Machine-learning estimates for possibly hypothetical materials:

We ran ML-HSE06+SOC on In<sub>x</sub>Ga<sub>1−x</sub>As (x = 0.4375)/In<sub>0.4375</sub>Al<sub>0.3125</sub>Ga<sub>0.25</sub>P, strained to GaAs (001) and found that its predicted energy gap of In<sub>0.4375</sub>Ga<sub>0.5625</sub>As is 0.79 eV. We ran ML-HSE06+SOC on InAs<sub>1−x</sub>P<sub>x</sub> (x = 0.5)/InP, strained to GaAs (001) and found that its predicted energy gap of InAs<sub>0.5</sub>P<sub>0.5</sub> is 0.85 eV. When GaAs<sub>0.125</sub>P<sub>0.4375</sub>Sb<sub>0.4375</sub>/In<sub>0.375</sub>Ga<sub>0.625</sub>As<sub>0.1875</sub>P<sub>0.8125</sub>, strained to Ge (110) is calculated with ML-HSE06+SOC, the predicted energy gap of GaAs<sub>0.125</sub>P<sub>0.4375</sub>Sb<sub>0.4375</sub> is 1.07 eV. We ran ML-HSE06+SOC on In<sub>x</sub>Al<sub>1−x</sub>Sb (x = 0.8125)/In<sub>x</sub>Al<sub>1−x</sub>Sb (x = 0.875), strained to In<sub>0.625</sub>Al<sub>0.375</sub>Sb (001) and found that its predicted energy gap of In<sub>0.8125</sub>Al<sub>0.1875</sub>Sb is 0.419 eV. When In0.625Ga0.375As0.6875P0.3125/In0.8125Al0.1875As0.9375P0.0625 on InP(001) is calculated with ML-HSE06+SOC, the predicted energy gap of In<sub>0.625</sub>Ga<sub>0.375</sub>As<sub>0.6875</sub>P<sub>0.3125</sub> is 0.81 eV. When Al<sub>x</sub>Ga<sub>1−x</sub>As (x = 0.5)/Hg<sub>0.375</sub>Zn<sub>0.125</sub>Mg<sub>0.5</sub>S, strained to InP (110) is calculated with ML-HSE06+SOC, the predicted energy gap of Al<sub>0.5</sub>Ga<sub>0.5</sub>As is 1.23 eV. When In0.1875Al0.4375Ga0.375As/InAs0.1875P0.8125 on InP(110) is calculated with ML-HSE06+SOC, the predicted energy gap of In<sub>0.1875</sub>Al<sub>0.4375</sub>Ga<sub>0.375</sub>As is 1.17 eV. We ran ML-HSE06+SOC on In<sub>x</sub>Ga<sub>1−x</sub>As (x = 0.375)/InAs<sub>1−x</sub>P<sub>x</sub> (x = 0.25), strained to GaP<sub>0.125</sub>Sb<sub>0.875</sub> (110) and found that its predicted energy gap of In<sub>0.375</sub>Ga<sub>0.625</sub>As is 0.290 eV. When In<sub>0.8125</sub>Ga<sub>0.1875</sub>As<sub>0.6875</sub>P<sub>0.3125</sub>/In<sub>0.5</sub>Al<sub>0.0625</sub>Ga<sub>0.4375</sub>As, strained to InP (001) is calculated with ML-HSE06+SOC, the predicted energy gap of In<sub>0.8125</sub>Ga<sub>0.1875</sub>As<sub>0.6875</sub>P<sub>0.3125</sub> is 0.72 eV. We ran ML-HSE06+SOC on GaAs<sub>1−x</sub>P<sub>x</sub> (x = 0.5)/ZnS<sub>0.375</sub>Se<sub>0.3125</sub>Te<sub>0.3125</sub>, strained to GaAs (110) and found that its predicted energy gap of GaAs<sub>0.5</sub>P<sub>0.5</sub> is 1.63 eV. We ran ML-HSE06+SOC on InAs/Cd<sub>x</sub>Mg<sub>1−x</sub>S (x = 0.625), strained to InP (001) and found that its predicted energy gap of InAs is 0.341 eV. When InAs/Al<sub>x</sub>Ga<sub>1−x</sub>As (x = 0.625), strained to InP (001) is calculated with ML-HSE06+SOC, the predicted energy gap of InAs is 0.324 eV. We ran ML-HSE06+SOC on Al<sub>x</sub>Ga<sub>1−x</sub>As (x = 0.625)/Ge, strained to Si<sub>0.5</sub>Ge<sub>0.5</sub> (001) and found that its predicted energy gap of Al<sub>0.625</sub>Ga<sub>0.375</sub>As is 1.76 eV. We ran ML-HSE06+SOC on InAs/In<sub>0.125</sub>Al<sub>0.875</sub>As<sub>0.125</sub>Sb<sub>0.875</sub>, strained to InP (001) and found that its predicted energy gap of InAs is 0.325 eV. When AlAs0.25P0.75/In0.3125Ga0.6875P on AlP(001) is calculated with ML-HSE06+SOC, the predicted energy gap of AlAs<sub>0.25</sub>P<sub>0.75</sub> is 2.05 eV. When In<sub>x</sub>Ga<sub>1−x</sub>As (x = 0.8125)/In<sub>0.3125</sub>Al<sub>0.375</sub>Ga<sub>0.3125</sub>As, strained to InP (001) is calculated with ML-HSE06+SOC, the predicted energy gap of In<sub>0.8125</sub>Ga<sub>0.1875</sub>As is 0.415 eV.